Approximate values from a learned model for possibly hypothetical materials (not simulated directly):

ML-HSE06 with spin–orbit coupling run on In0.375Al0.5625Ga0.0625As/In0.375Ga0.625As on GaAs(001) (remark: this method failed a lab check) finished: valence band offset ΔEv (positive if lower in In0.375Ga0.625As) = -0.3 eV
ML-r2SCAN+rVV10 run on amorphous Zn62Ge32In6 oxide (remark: a learned potential made the glass) finished: ΔE_form = -1.7 eV/atom
ML-HSE06 run on Bi3 Cl1 S4 (F222) finished: estimated E_gap = 1.7 eV
ML-r2SCAN run on Bi1 Ni1 Rh1 Sc4 Sn1 (Cm) finished: bulk modulus B = 91 GPa
ML-r2SCAN run on body-centered cubic V, dilute solid solution of silver finished: solution energy relative to the elemental solute = 1.0 eV
ML-r2SCAN run on amorphous SiO2/HfO2 with an oxide layer of 50% Ac and 50% Ba (remark: a learned potential made the glass; this method failed a lab check; the HfO2 is largely crystalline) finished: gate threshold voltage shift = -1.01 V
ML-r2SCAN run on Sr1 Y1 Zn2 (Pmc2_1), (102) surface plane finished: surface energy σ = 0.8 J/m2
ML-r2SCAN+rVV10 run on amorphous Si18Ge11Te71 (remark: a learned potential made the glass) finished: gravimetric density = 4.9 g/cm^3
ML-r2SCAN+rVV10 with HSE06 band edges run on NaBaAsSe3 (P-3), Se vacancy, in the growth that favours it most (remark: further charges may be stable) finished: defect formation enthalpy with the Fermi energy at midgap = 1.5 eV
an ML model of a dielectric-dependent hybrid with spin–orbit coupling run on junction between β-(InxGa1−x)2O3 (x = 0.125) and β-Al0.25In0.5Ga1.25O3, (001) orientation, at the in-plane lattice constant of β-Ga2O3 (remark: this method failed a lab check) finished: valence band offset ΔEv (positive if lower in β-Al0.25In0.5Ga1.25O3) = -0.2 eV
ML-r2SCAN+rVV10 run on monolayer PtSe2 on Pd(111) finished: rigid work of separation = 1.7 J/m2
ML-r2SCAN run on SrLaAlGeO6 (F-43m) finished: electron band mass = 0.4 m_0
ML-r2SCAN+rVV10 run on melt-quenched amorphous silicon phosphorus barium oxide (P/(Si+P+Ba) = 0.39, Ba/(Si+P+Ba) = 0.17) (remark: a learned potential made the glass) finished: modulus of elasticity = 47 GPa
ML-r2SCAN+rVV10 with HSE06 band edges run on LiF(110)/Sn(100) interface finished: barrier height ΦBn = 6.1 eV
ML-r2SCAN run on In1 O12 P2 Se1 Ta1 (Cc) finished: estimated E_gap = 3.6 eV
ML-HSE06 run on Ba1 Sb2 Sr2 (P-3m1), Sr_{i} center (remark: further charges may be stable) finished: (+/0) charge transition level above the VBM = 1.8 eV
ML-DD-r2SCANH with spin-orbit coupling run on Al4 Se7 Sr1 (P-1) finished: estimated E_gap = 4.0 eV
an ML model of the study of a defect (r2SCAN+rVV10, against HSE06's band edges) run on Ga7 Te10 (R32), Bi_{Te} center (remark: further charges may be stable) finished: defect formation energy for a midgap Fermi level, minimized over the allowed atomic chemical potentials = 0.7 eV
ML-r2SCAN run on face-centered cubic Pd, dilute solid solution of silicon finished: solution energy relative to the elemental solute = -1.8 eV
ML-r2SCAN run on Ho2 O7 Si2 (C2/m) finished: εs = 9
ML-r2SCAN run on Ga3 Hf5 (Fmmm) finished: Drude plasma energy ħΩ_p = 2.8 eV
ML-r2SCAN run on La5Se7 (C2/m) finished: modulus of rigidity (G) = 27 GPa
ML-r2SCAN run on Ir1 P4 Pd8 Sr3 (P-1) finished: estimated E_gap = 0.0 eV
ML-HSE06 run on amorphous Se46Si10S44 (remark: a learned potential made the glass) finished: estimated band gap excluding tail states = 2.7 eV
ML-r2SCAN run on Cr1 O6 W1 Y1 (P1), Y/W site exchange, charge: 0 finished: antisite pair formation energy (nearby sites) = 3.1 eV
ML-r2SCAN+rVV10 run on R-3m KNdS2(0001) on P63/mmc Sc2O2S(0001), fit 2 (remark: this method failed a lab check) finished: work per unit area to separate the interface into two free surfaces = 0.2 J/m2
ML-r2SCAN run on Sr2AlO3Br (P21/c), (100) surface finished: ionization potential (IP) = 5.8 eV
ML-r2SCAN run on Pd1 Sn1 Tm1 (Pnma), (100) surface plane finished: workfunction = 2.8 eV
ML-r2SCAN run on Be6 Mn2 Ni11 Ta1 (C2/m) finished: formation energy = -0.3 eV/atom
ML-PBEsol with spin–orbit coupling run on dyscrasite (Ag3Sb) (Pmm2) finished: ρ(300 K) = 17 micro-ohm cm
ML-r2SCAN run on Ag4BiP3 (P-31m) finished: bulk modulus B = 73 GPa
ML-r2SCAN+rVV10 run on amorphous Si38Hf32La30 oxide (remark: a learned potential made the glass) finished: gravimetric density = 5.8 g/cm^3